Estimated by a model fitted to DFT

At the estimated HSE06 level, P on Si's site next to interstitial H in alpha-quartz SiO2 in P3221 (remark: shallow levels aren't counted) shows a +2/0 level relative to the VBM of 3.31 eV.

At the estimated HSE06 level, Be on the Si sublattice and a single Ti atom replacing Si side by side in zinc-blende SiC (remark: shallow levels aren't counted) shows a 0/-1 level relative to the VBM of 0.4 eV.

At the ML-HSE06 level, the 1NN complex of C at an interstitial site with the Be interstitial in monoclinic HfO2 (remark: shallow levels aren't counted) shows a ε(0/-2) above the valence band maximum of 4.81 eV.

According to ML-predicted HSE06, the Pd_Si-Se_Si complex in diamond cubic Si in Fd-3m has a binding energy with the Fermi level at mid-gap of 1.34 eV.

According to ML-HSE06, Ti in place of one Zr atom beside Mg at a Hf site in HfZrO4 in Pc (an ordered alloy) (remark: shallow levels aren't counted) has a E_C − ε(0/-2) of 4.44 eV.

At the surrogate HSE06 level, a complex of Ga in place of one Ge atom and a Pd atom occupying a Ge site in diamond-cubic Ge in Fd-3m shows an association energy for Ga_Ge(-1) + Pd_Ge(0) → Ga_Ge–Pd_Ge(-1) of 0.26 eV.

At the surrogate r2SCAN level, Se atom at an interstitial site carrying total charge +2 in TiO2 (rutile) shows a long-range migration barrier of 0.96 eV.

According to ML-estimated HSE06, a nearest-neighbor pair of interstitial O and a missing N atom in β-Si3N4 in P63/m has a binding energy at E_F = the valence band's top of 1.93 eV.

According to estimated HSE06, substitutional B on the Ga site with the F-on-As substitution as its nearest neighbour in cubic GaAs has a binding energy (positive if they attract) (between neutral defects) of 0.47 eV.

At the surrogate HSE06 level, the nearest-neighbour pair of substitutional Lu on the Al site and one Ge atom in place of a host Al atom in alpha-Al2O3 shows a fixed-charge binding energy (q = +1) of 0.14 eV.

According to surrogate HSE06, interstitial Cr beside an extra, interstitial C atom in cubic Sc2O3 in Ia-3 has an association energy for C_i(0) + Cr_i(+1) → C_i–Cr_i(+1) of 1.17 eV.

At the ML-predicted HSE06 level, P on C's site next to interstitial Be in diamond (C) (remark: shallow levels aren't counted) shows a ε(+1/0) referenced to the valence band edge of 4.14 eV.

According to ML-estimated HSE06, a Fe atom occupying a Ga site next to I substituting for O in β-Ga2O3 has a binding energy (attraction positive) for Fe_Ga(+1) + I_O(+3) → Fe_Ga–I_O(+4) of 0.01 eV.

At the ML-estimated HSE06 level, the nearest-neighbour configuration of In occupying one B site and the H_i defect in h-BN shows a binding energy for all-neutral constituents of 1.52 eV.

At the ML-predicted HSE06 level, a C_Mo substitution next to potassium on the molybdenum site in molybdenite (MoS2) in P63/mmc shows a binding energy with the Fermi level at the conduction band's bottom of 0.3 eV.

At the ML-predicted HSE06 level, Li on Ga's site next to interstitial Cr in wurtzite GaN (remark: shallow levels aren't counted) shows a 0/-1 thermodynamic level (from VBM) of 3 eV.

At the surrogate HSE06 level, P on Ge's site next to interstitial K in zinc-blende SiGe in F-43m (an ordered alloy) shows a binding energy when E_F lies at the conduction band's bottom of 0.27 eV.

According to estimated r2SCAN, Nb atom at an interstitial site [+4] in ZnO (wurtzite) has an energy barrier for diffusion (excluding formation) of 1.41 eV.

At the ML-HSE06 level, the Fe-on-Al substitution next to one Ga atom in place of a host Al atom in w-AlN (remark: shallow levels aren't counted) shows a distance of the 0/-1 level below the conduction band of 2.21 eV.

According to ML-estimated HSE06, a vacancy on the Si site next to an O interstitial in Si2N2O in Cmc21 (remark: shallow levels aren't counted) has a ε(-4/-5) above the valence band maximum of 4.64 eV.